Estimated by a model fitted to DFT

Crystal, Functional, Interface separation energy [J m-2]
SrWO4(112) on a SiO2(100) (I-42d) substrate, ML-r²SCAN+rVV10, 1.8
CuTe(001) on a CuAu(001) substrate, ML-r²SCAN+rVV10, 1.4